Machine-learning estimates, not calculations

Formula, Symmetry, System, Theory, Result
zinc-blende InP, -, missing indium atom next to a sodium interstitial, ML-predicted HSE06, "binding energy Eb (Fermi energy at the valence band edge, isolated defects minus complex) 0.29 eV"
diamond-cubic Ge, Fd-3m, potassium substitutional next to a chromium interstitial, estimated HSE06, "binding energy Eb (Fermi energy at mid-gap, isolated defects minus complex) 1.49 eV"
baddeleyite-type HfO2, -, substitutional tantalum on the hafnium site next to a manganese interstitial, ML-predicted HSE06, "binding energy Eb (Fermi level at the host's own trapped hole's level, isolated defects minus complex) -1.31 eV"
wurtzite BeO, P63mc, P on O's site next to Sr on Be's site, ML-predicted HSE06, "binding energy Eb (P_{O}^{0} + Sr_{Be}^{0} -> (P_{O}-Sr_{Be})^{0}, isolated defects minus complex) 1 eV"
alpha-quartz SiO2, -, hydrogen interstitial next to a nitrogen interstitial, ML-predicted HSE06, "binding energy Eb (H_{i}^{1+} + N_{i}^{1+} -> (H_{i}-N_{i})^{2+}, isolated defects minus complex) -0.86 eV"
4H-SiC, P6_3mc, substitutional titanium on the silicon site next to substitutional titanium on the silicon site, ML-estimated HSE06, "binding energy Eb (Ti_{Si}^{1-} + Ti_{Si}^{0} -> (Ti_{Si}-Ti_{Si})^{1-}, isolated defects minus complex) 0.28 eV"
wurtzite GaN, P63mc, Mn on Ga's site next to Mn on Ga's site, ML-estimated HSE06, "binding energy Eb (Mn_{Ga}^{0} + Mn_{Ga}^{1+} -> (Mn_{Ga}-Mn_{Ga})^{1+}, isolated defects minus complex) 0.55 eV"
rutile SnO2, P42/mnm, As on O's site next to Se on O's site, surrogate HSE06, "binding energy Eb (neutral defects, isolated defects minus complex) 0.63 eV"
beta-Ga2O3, -, substitutional molybdenum on the gallium site next to substitutional silicon on the gallium site, ML-HSE06, "binding energy Eb (Fermi level at the host's own trapped hole's level, isolated defects minus complex) -0.87 eV"
monoclinic ZrO2, -, substitutional nitrogen on the oxygen site next to substitutional selenium on the oxygen site, ML-estimated HSE06, "binding energy Eb (N_{O}^{1+} + Se_{O}^{0} -> (N_{O}-Se_{O})^{1+}, isolated defects minus complex) 1.55 eV"
2H-WS2, -, substitutional selenium on the sulfur site next to a missing sulfur atom, ML-predicted HSE06, "binding energy Eb (Fermi energy at mid-gap, isolated defects minus complex) 0.02 eV"
2H-WSe2, -, substitutional gallium on the tungsten site next to substitutional titanium on the tungsten site, estimated HSE06, "binding energy Eb (Ga_{W}^{1-} + Ti_{W}^{1-} -> (Ga_{W}-Ti_{W})^{2-}, isolated defects minus complex) -0.21 eV"
β-Si3N4, -, substitutional lutetium on the silicon site next to substitutional phosphorus on the silicon site, surrogate HSE06, "binding energy Eb (Lu_{Si}^{0} + P_{Si}^{1+} -> (Lu_{Si}-P_{Si})^{1+}, isolated defects minus complex) 0.55 eV"
diamond cubic Si, -, carbon substitutional next to interstitial silicon, ML-HSE06, "binding energy Eb (C_{Si}^{0} + Si_{i}^{1-} -> (C_{Si}-Si_{i})^{1-}, isolated defects minus complex) 1.48 eV"
CuAu-I ordered In0.5Ga0.5As, P-4m2, "substitutional silicon on the gallium site next to substitutional tantalum on the gallium site, long-range-ordered alloy", ML-estimated HSE06, "binding energy Eb (Si_{Ga}^{1+} + Ta_{Ga}^{0} -> (Si_{Ga}-Ta_{Ga})^{1+}, isolated defects minus complex) 0.04 eV"
zinc-blende GaAs, -, substitutional tellurium on the arsenic site next to substitutional titanium on the gallium site, estimated HSE06, "binding energy Eb (Te_{As}^{1+} + Ti_{Ga}^{1+} -> (Te_{As}-Ti_{Ga})^{2+}, isolated defects minus complex) -0.31 eV"
w-AlN, -, substitutional beryllium on the aluminum site next to interstitial nitrogen, ML-HSE06, "binding energy Eb (Be_{Al}^{0} + N_{i}^{1+} -> (Be_{Al}-N_{i})^{1+}, isolated defects minus complex) 2.02 eV"
CaF2, Fm-3m, Br on F's site next to N on F's site, ML-estimated HSE06, "binding energy Eb (Fermi energy at mid-gap, isolated defects minus complex) 0.69 eV"
HfSiO4, I4_1/amd, substitutional tin on the silicon site next to a hydrogen interstitial, surrogate HSE06, "binding energy Eb (Sn_{Si}^{1-} + H_{i}^{1-} -> (Sn_{Si}-H_{i})^{2-}, isolated defects minus complex) 0.46 eV"
corundum (Al2O3), -, substitutional beryllium on the aluminum site next to substitutional carbon on the aluminum site, ML-HSE06, "binding energy Eb (Be_{Al}^{1+} + C_{Al}^{1+} -> (Be_{Al}-C_{Al})^{2+}, isolated defects minus complex) 1.14 eV"
bixbyite In2O3, -, substitutional yttrium on the indium site next to a fluorine interstitial, estimated HSE06, "binding energy Eb (Y_{In}^{0} + F_{i}^{1-} -> (Y_{In}-F_{i})^{1-}, isolated defects minus complex) 0.5 eV"
Si2N2O, Cmc21, interstitial Cr next to interstitial F, estimated HSE06, "binding energy Eb (Fermi energy at mid-gap, isolated defects minus complex) 1.6 eV"
A-type La2O3, -, substitutional lutetium on the lanthanum site next to a hydrogen interstitial, ML-estimated HSE06, "binding energy Eb (Lu_{La}^{0} + H_{i}^{1-} -> (Lu_{La}-H_{i})^{1-}, isolated defects minus complex) 0.09 eV"
anatase TiO2, I41/amd, Ta on Ti's site next to interstitial Cu, surrogate HSE06, "binding energy Eb (Ta_{Ti}^{1+} + Cu_{i}^{1+} -> (Ta_{Ti}-Cu_{i})^{2+}, isolated defects minus complex) -0.08 eV"